Estimates, from a fitted model

# ML-estimated band gap [eV]; ML-estimated formation enthalpy [eV/atom]; ML-estimated thermal conductivity κ [W m⁻¹ K⁻¹]
BeAg2SiSe4 = 2.77, -0.49, 0.52
Bi9.9B0.1O24Se3 = 3.18, -1.18, 1.01
SbPdC = 0.95, 0.24, 12.6
Na2Zn(SiTe3)2 = 1.76, -0.51, 0.75
LaRu0.1P0.9O4 = 3.24, -3.27, 3.71
Na1.2K1.8OBr = 3.32, -1.64, 1.41
Ag1.6Na0.4GeS3 = 2.36, -0.44, 0.316
Y2ZnO4 = 4.73, -3.32, 6.1
orthorhombic Y4Te3O4 [Amm2] = 1.32, -2.87, 7.7
cubic Zr0.85Ti0.15O2 [Fm-3m] = 3.87, -3.68, 3.26
cubic Cs2NaAlCl6 [Fm-3m] = 7.02, -2.21, 0.71
Cs2Na0.75K0.25SmCl6 = 6.44, -2.49, 0.62
As2Pb3S8 = 1.86, -0.31, 0.81
CeTa2AsO8 = 2.76, -2.94, 2.12
Ni0.92Nb0.08O = 3.46, -1.40, 10.5
CsYMg0.1Hg0.9Se3 = 2.48, -1.45, 0.55
Pb0.1Pd0.9F4 = 1.94, -1.36, 2.21
Tb4InBiS9 = 1.83, -1.70, 0.69
Ca12Si17(C4O29)2 [P-4] = 6.97, -2.91, 2.46
Cs2Ge(AsS3)2 = 2.35, -0.71, 0.82
Bi0.64In1.36Te3 = 0.52, -0.30, 0.69
CsInO3 = 3.05, -1.38, 1.84
La4GaBiS9 = 2.04, -1.84, 0.79
Pr0.05Nd0.95P5O14 = 7.51, -2.67, 2.26
Rb8SiS6 = 3.05, -1.33, 0.66
NaInS0.8Se1.2 = 2.54, -1.01, 1.37
EuSbIO2 = 1.77, -2.12, 1.42
LiNbSe2O7 = 3.80, -1.73, 1.68
monoclinic Sb0.85Bi0.15O3 [P21/c] = 2.90, -1.18, 7.6
tetragonal AgTaSe3 [P42/mnm] = 0.44, -0.63, 0.84
rhombohedral YbGa3La4O12 [R32] = 3.57, -3.26, 3.04
monoclinic Ba1.8Sr0.2CaP2 [P21/c] = 1.58, -1.23, 1.08